Approximate values from a learned model for real and hypothetical materials (not first-principles results).

[ML-r2SCAN meta-GGA] Mg3Be/HfSiO4 (remark: a learned potential made the glass): unrelaxed Wad = 1.5 J m-2
[ML-r2SCAN meta-GGA] TaAl/ZrO2 (remark: a learned potential made the glass): unrelaxed Wad = 2.4 J m-2
[ML-r2SCAN meta-GGA] crystalline HfAlN2/Al2O3, interfacial oxygen 7 nm⁻² (remark: a learned potential made the glass): unrelaxed Wad = 4.6 J m-2
[ML-r2SCAN meta-GGA] NbW on amorphous HfO2 (remark: a learned potential made the glass): unrelaxed Wad = 3.1 J m-2
[ML-r2SCAN meta-GGA] Bi3Ir/Al2O3 (remark: a learned potential made the glass): unrelaxed Wad = 0.2 J m-2
[ML-r2SCAN meta-GGA] crystalline Ti3HfN4/HfO2, interfacial oxygen 4.5 nm⁻² (remark: a learned potential made the glass): unrelaxed Wad = 4.8 J m-2
[ML-r2SCAN meta-GGA] GaRe on amorphous ZrO2 (remark: a learned potential made the glass): unrelaxed Wad = 0.9 J m-2
[ML-r2SCAN meta-GGA] crystalline HfYN2/HfO2 (remark: a learned potential made the glass): unrelaxed Wad = 2.5 J m-2
[ML-r2SCAN meta-GGA] Sb3W/HfO2 (remark: a learned potential made the glass): unrelaxed Wad = 0.3 J m-2
[ML-r2SCAN meta-GGA] largely disordered BaPt/ZrO2, interfacial oxygen 4.5 nm⁻² (remark: a learned potential made the glass): unrelaxed Wad = 2.9 J m-2
[ML-r2SCAN meta-GGA] NiLa on amorphous SiO2 (remark: a learned potential made the glass): unrelaxed Wad = 2.1 J m-2
[ML-r2SCAN meta-GGA] Co3Ta/SiO2 (remark: a learned potential made the glass): unrelaxed Wad = 1.4 J m-2
[ML-r2SCAN meta-GGA] crystalline Ba3NbC4/HfSiO4 (remark: a learned potential made the glass): unrelaxed Wad = 2.3 J m-2
[ML-r2SCAN meta-GGA] MoAl3 on amorphous ZrO2 (remark: a learned potential made the glass): unrelaxed Wad = 2.0 J m-2
[ML-r2SCAN meta-GGA] Mo3Cr/SiO2 (remark: a learned potential made the glass): unrelaxed Wad = 1.8 J m-2
[ML-r2SCAN meta-GGA] LaTl/HfSiO4 (remark: a learned potential made the glass): unrelaxed Wad = 2.0 J m-2
[ML-r2SCAN meta-GGA] BiW/SiO2 (remark: a learned potential made the glass): unrelaxed Wad = 0.1 J m-2
[ML-r2SCAN meta-GGA] crystalline Ru3Ti/SiO2 (remark: a learned potential made the glass): unrelaxed Wad = 1.8 J m-2
[ML-r2SCAN meta-GGA] Ga3Ti/HfSiO4 (remark: a learned potential made the glass): unrelaxed Wad = 0.6 J m-2
[ML-r2SCAN meta-GGA] CaSn/HfO2 (remark: a learned potential made the glass): unrelaxed Wad = 2.2 J m-2
[ML-r2SCAN meta-GGA] Ga3Cu/ZrO2 (remark: a learned potential made the glass): unrelaxed Wad = 0.7 J m-2
[ML-r2SCAN meta-GGA] crystalline Ti3YLa4/HfO2, interfacial oxygen 4.5 nm⁻² (remark: a learned potential made the glass): unrelaxed Wad = 3.5 J m-2
[ML-r2SCAN meta-GGA] TiSi/HfO2 (remark: a learned potential made the glass): unrelaxed Wad = 2.3 J m-2
[ML-r2SCAN meta-GGA] crystalline TaZrC2/SiO2 (remark: a learned potential made the glass): unrelaxed Wad = 1.1 J m-2